Surrogate-model predictions

hexagonal La2O3, nearest-neighbor pair of substitutional P on the O sublattice and Be on the La site; surrogate HSE06 (remark: shallow levels aren't counted); (+2/0) level measured from the valence band maximum 2.88 eV
bixbyite In2O3, Si at a site normally held by O next to Be at a site normally held by In; estimated HSE06 (remark: shallow levels aren't counted); ε(+3/+1) above the valence band maximum 2.33 eV
polar orthorhombic HfO2, substitutional C on the Hf sublattice next to a Na atom at an interstitial site; ML-estimated HSE06 (remark: shallow levels aren't counted); -4/-5 level, VBM-referenced 5.54 eV
α-quartz SiO2 (space group P3221), nearest-neighbour configuration of one Na atom in an interstitial position and one Y atom in place of a host Si atom; ML-estimated HSE06 (remark: shallow levels aren't counted); transition level above valence band (0/-2) 7.38 eV
anatase TiO2 (space group I41/amd), Ni_Ti-Sc_Ti complex; ML-estimated HSE06 (remark: shallow levels aren't counted); ε(0/-1) referenced to the valence band edge 1.14 eV
rock-salt MgO, Nb on Mg's site next to a vacancy of O; ML-estimated HSE06 (remark: shallow levels aren't counted); transition level for 0/-1 relative to the VBM 6.27 eV
C (space group Fd-3m), single Sr atom replacing C immediately neighbouring S substituting for C; ML-predicted HSE06 (remark: shallow levels aren't counted); ε(+2/+1) above the valence band maximum 0.67 eV
hafnon, HfSiO4, nearest-neighbor pair of Y at a Hf site and substitutional Be on the Hf sublattice; ML-HSE06 (remark: shallow levels aren't counted); ε(+1/0) referenced to the valence band edge 0.43 eV
wurtzite AlN, Sc_Al substitution next to interstitial Fe; estimated HSE06 (remark: shallow levels aren't counted); +1/0 level relative to the VBM 3.28 eV
alpha-GaN, complex of lutetium at a gallium site and an extra, interstitial gallium atom; ML-predicted HSE06 (remark: shallow levels aren't counted); thermodynamic charge transition level (+1/-1) from the valence band 3.08 eV
monoclinic Ga2O3, As on Ga's site next to interstitial O; estimated HSE06 (remark: shallow levels aren't counted); +2/0 charge-state transition energy above the VBM 2.07 eV
rutile SnO2, Br on O's site next to C on Sn's site; surrogate HSE06 (remark: shallow levels aren't counted); +3/+1 ionization level above the VBM 0.53 eV